These calculated values have been blurred a little, so none is exact.

Method: approximate DFT-HSE06; property: E$_b$ (neutral defects, isolated defects minus complex); structure: N on O's site next to Zr on La's site in hexagonal La2O3 (P-3m1) (remark: a level of Zr_La(0) may be missing); value: about 2.96 eV.
For the Si$_{0.75}$Ge$_{0.25}$/Si(110) heterostructure with an interfacial Ge or Si atom replaced by C (1.19×10¹⁴ per cm²) (remark: the alloy is an ordered stand-in), the solute segregation energy ΔE$_{seg}$ referenced to a bulk-like site in Si at the approximate DFT-HSE06 level of theory is about -0.1 eV.
Based on approximate r²SCAN with HSE06 band edges, the Schottky barrier height for electrons for the interface between Ti$_3$AlC$_2$ and GaN(0001) (remark: this method failed its lab check) is estimated at about 2.06 eV.
What does approximate DFT-HSE06 give for the E$_b$ (neutral defects, isolated defects minus complex) of the (Be$_{B}$ + Be$_{B}$) complex in cubic boron monoarsenide (F-43m)? about 0.04 eV.
The change in band lineup (Si minus Si$_{0.75}$Ge$_{0.25}$) obtained with approximate DFT-r2SCAN for substitutional C on Ge or Si sites at the Si/Si$_{0.75}$Ge$_{0.25}$(001) heterointerface (1.66×10¹⁴ per cm²) (remark: the alloy is an ordered stand-in) is about 0.0 eV.
The short answer is that the approximate r²SCAN with hybrid band edges conduction band discontinuity (barrier for electrons) for ML MoSe$_2$ covered by a-Hf$_{0.7}$Ge$_{0.3}$O$_2$ (remark: a learned potential made the glass; this method failed its lab check) is about 1.56 eV.
For a system consisting of the (Sn$_{In}$ + V$_{O}$) complex in indium gallium zinc oxide (P2/m, an ordered alloy), the approximate DFT-HSE06 E$_b$ (neutral defects, isolated defects minus complex) is about -0.18 eV.
